None of the values below was calculated or measured; each is a machine-learned estimate of what the named method would yield. Some random noise has been added.

The ML-predicted HSE06 prediction for the pair stabilization energy (energy saved by combining two neutral defects into a neutral complex) of the first-neighbour pair formed by an empty Te lattice site and one Mo atom in place of a host Cd atom in zinc-blende CdTe is 0.1 eV.
With exchange and correlation described by ML-predicted HSE06, the pairwise binding energy for the P-on-O substitution with one B atom in an interstitial position as its nearest neighbour in β-Ga2O3 (remark: all defects neutral) is 2.0 eV.
For the total binding energy for a vacancy with two Sb and one Al on neighbouring lattice sites in Ge (remark: all defects neutral), the ML-predicted HSE06 value is 3.70 eV.
ML-predicted r2SCAN puts the interface segregation energy (referenced to the dopant inside the semiconductor, negative if the best interface site attracts it) for S at an interstitial site at the Ir/SiGe(110) interface (remark: an idealized interface) at about -2.4 eV.
With ML-predicted r2SCAN+rVV10, the relaxed separation work (lower of the values for leaving the impurity on the film or on the substrate) for a layer of Cu(111) on a substrate of aluminium diboride-type MgB2(10-11) with a sheet density of 8.9e14 H atoms per cm² sandwiched between them (remark: this method has passed no lab check, and failed one on pairs that react) is 1.2 J/m2.
The table lists the ML-predicted r2SCAN segregation energy (dopant energy at the best interface site minus that inside the semiconductor) for the S-on-Ge substitution placed at the C49-TiSi2-on-Ge(110) interface (remark: an idealized interface) as -2.6 eV.
In this work, the relaxed work of separation for the Ni(001)-on-PdCoO2(01-12) (delafossite structure) interface carrying 8.7e14 Cr atoms per square centimetre (remark: this method has passed no lab check, and failed one on pairs that react) at the ML-predicted r2SCAN+rVV10 level is 3.2 J/m².
What does ML-predicted r2SCAN give for the relaxed adhesion energy (work per area to split the interface, minimized over which surface keeps the impurity) of the Ca(111)/N-ended ε-Fe2N-type Ta2N(11-21) interface after the addition of N at 1.62 monolayer coverage (remark: not checked against measurements)? 0.8 J/m².
We consider the Cr_i defect at the interface between amorphous Zr0.8Sc0.2O1.9 and Ge(001) (remark: an idealized interface; a learned potential made the glass), for which the ML-predicted r2SCAN interface segregation energy (lowest-energy interface site minus semiconductor bulk site) is -1.4 eV.
Within ML-predicted r2SCAN+rVV10, the relaxed separation work for the Ga(010)/rutile-type TiO2(110) boundary decorated with Cl at a coverage of 1.11 ML (remark: this method failed a lab check: a work of adhesion's change between two substrates) comes to about 1.0 J/m².
Property: dopant segregation energy; system: Sb at a site normally held by Si at the interface of Si(110) with an overlayer of RhSi (remark: an idealized interface); ML-predicted r2SCAN value: -0.75 eV.
